Neural-network predictions

compound	space group	system	functional	result
tetragonal AgGaS₂	I4̄2d	temperature: 300	ML-r2SCAN+rVV10	mean κ_lat at 300 K with no phonon–isotope scattering (r2SCAN phonon BTE) 0.90 W/m·K
orthorhombic BeSi₂Sn₂Hg₃N₈	Pmn2₁	-	ML-DFT-r2SCAN	mean κ_lat at 300 K with no phonon–isotope scattering (r2SCAN phonon BTE) 4.1 W/m·K
triclinic CaFeSb₄O₁₂	P1̄	calculated at 300 K	ML-r2SCAN+U	lattice thermal conductivity without isotope scattering 5.7 W/m·K
monoclinic Ag₂ZnSiO₃S	Cm	calculated at 300 K	ML-r2SCAN+rVV10	lattice thermal conductivity without isotope scattering 0.92 W/m·K
C2HP3	Cmc21	at 300 K	ML-DFT-r2SCAN	lattice thermal conductivity without isotope scattering 69 W/m·K
trigonal Hf₃WN₆	P3̄1c	calculated at 300 K	ML-DFT-r2SCAN	lattice thermal conductivity without isotope scattering 5.3 W/m·K
monoclinic Ti₃CdCo₃SbO₁₄	Cm	temperature: 300	ML-DFT-r2SCAN	mean κ_lat at 300 K with no phonon–isotope scattering (r2SCAN phonon BTE) 6.9 W/m·K
Mg14ZnCuO16	P4/mmm	at 300 K	ML-r2SCAN+U	lattice thermal conductivity without isotope scattering 21.7 W/m·K
monoclinic Mg₂Si₂AsP₃	C2	temperature: 300	ML-r2SCAN+rVV10	mean κ_lat at 300 K with no phonon–isotope scattering (r2SCAN phonon BTE) 19.9 W/m·K
monoclinic SrMgBeCl₆	C2	calculated at 300 K	ML-DFT-r2SCAN	lattice thermal conductivity without isotope scattering 1.06 W/m·K
CsLa2Se2(AsSe4)	P-1	temperature: 300	ML-DFT-r2SCAN	mean κ_lat at 300 K with no phonon–isotope scattering (r2SCAN phonon BTE) 0.57 W/m·K
cubic SnS	P2₁3	-	ML-r2SCAN+rVV10	mean κ_lat at 300 K with no phonon–isotope scattering (r2SCAN phonon BTE) 1.75 W/m·K
monoclinic BeIn₂TeS₃	P2/m	-	ML-r2SCAN+rVV10	mean κ_lat at 300 K with no phonon–isotope scattering (r2SCAN phonon BTE) 4.3 W/m·K
trigonal Y₁₂Si₅S₂₈	P3	calculated at 300 K	ML-DFT-r2SCAN	lattice thermal conductivity without isotope scattering 1.27 W/m·K
cubic ZnF₂	Pa3̄	-	ML-DFT-r2SCAN	mean κ_lat at 300 K with no phonon–isotope scattering (r2SCAN phonon BTE) 4.6 W/m·K
orthorhombic SmFeO₃	Pnma	calculated at 300 K	ML-r2SCAN+U	lattice thermal conductivity without isotope scattering 6.0 W/m·K
monoclinic Li₂MgSiTe₃Se	Pc	temperature: 300	ML-DFT-r2SCAN	mean κ_lat at 300 K with no phonon–isotope scattering (r2SCAN phonon BTE) 3.3 W/m·K
rhombohedral Bi₁₄O₁₃S₈	R3̄	calculated at 300 K	ML-r2SCAN+rVV10	lattice thermal conductivity without isotope scattering 1.01 W/m·K
monoclinic YBiHf₂O₇	Cc	calculated at 300 K	ML-DFT-r2SCAN	lattice thermal conductivity without isotope scattering 1.30 W/m·K
GdLaS3	Pnma	at 300 K	ML-DFT-r2SCAN	lattice thermal conductivity without isotope scattering 1.87 W/m·K
MnAl31O48	P1	at 300 K	ML-DFT-r2SCAN	lattice thermal conductivity without isotope scattering 17.4 W/m·K
LiLa3GeS7	P63	-	ML-DFT-r2SCAN	mean κ_lat at 300 K with no phonon–isotope scattering (r2SCAN phonon BTE) 2.46 W/m·K
orthorhombic RbNaS	Pnma	calculated at 300 K	ML-DFT-r2SCAN	lattice thermal conductivity without isotope scattering 1.47 W/m·K
tetragonal CaCdSi₂Sb₄	I4̄	-	ML-r2SCAN+rVV10	mean κ_lat at 300 K with no phonon–isotope scattering (r2SCAN phonon BTE) 0.88 W/m·K
K2HfAl2Pb2Se8	Cc	at 300 K	ML-r2SCAN+rVV10	lattice thermal conductivity without isotope scattering 0.37 W/m·K
Ba2SrGa2As4	C2/m	at 300 K	ML-DFT-r2SCAN	lattice thermal conductivity without isotope scattering 1.76 W/m·K
orthorhombic Ba₂AlSbTe₅	Cmc2₁	-	ML-r2SCAN+rVV10	mean κ_lat at 300 K with no phonon–isotope scattering (r2SCAN phonon BTE) 0.87 W/m·K
rhombohedral K₄Rb₆Sn₅Ge₅	R3̄m	temperature: 300	ML-DFT-r2SCAN	mean κ_lat at 300 K with no phonon–isotope scattering (r2SCAN phonon BTE) 0.285 W/m·K
monoclinic Pt(TeO₄)₂	C2/c	-	ML-r2SCAN+rVV10	mean κ_lat at 300 K with no phonon–isotope scattering (r2SCAN phonon BTE) 18.6 W/m·K
Ca3Pa2MnGa2O12	R3	at 300 K	ML-DFT-r2SCAN	lattice thermal conductivity without isotope scattering 2.78 W/m·K
K3Y2ScSe6	C2/m	temperature: 300	ML-DFT-r2SCAN	mean κ_lat at 300 K with no phonon–isotope scattering (r2SCAN phonon BTE) 3.00 W/m·K
monoclinic RhBr₂F₆	Pm	calculated at 300 K	ML-DFT-r2SCAN	lattice thermal conductivity without isotope scattering 1.04 W/m·K